Properties predicted by machine learning for real and hypothetical materials

Ba4InSbO8 [Cmmm]; ML-r2SCAN+rVV10 (remark: without LO-TO splitting); top zone-centre optical mode: 706 1/cm
Zr20.5Hf17La1.2O30.7N30.7 glass; ML-r2SCAN+rVV10 (remark: a learned potential made the glass); modulus of elasticity: 153 GPa
Sr3Cr2O9 [C2/c], Sr vacancy hopping, ion charge: 2, path: the easiest; ML-HSE06 on a learned potential's paths; migration energy: 1.20 eV
La3Al12Zn6Pd4 [F-43m]; ML-r²SCAN; bulk modulus B_0: 99 GPa
Re4Fe8SbSi3 (11-20) surface [R-3m]; ML-RPBE; DFT-RPBE adsorption energy E_ads of O: -0.69 eV
Mg4Al6O12S [I-43m], Mg vacancy, in the growth that favours it most; ML-r2SCAN with HSE06 band edges (remark: further charges may be stable); energy of defect formation with the Fermi level at the gap centre: 3.77 eV
Bi2NiO5 [P1]; ML-r2SCAN+U; bulk modulus B_0: 94 GPa
La2Ir4In3 [Cmce], neutral In vacancy, In-rich; ML-r²SCAN; formation energy E_f: 1.94 eV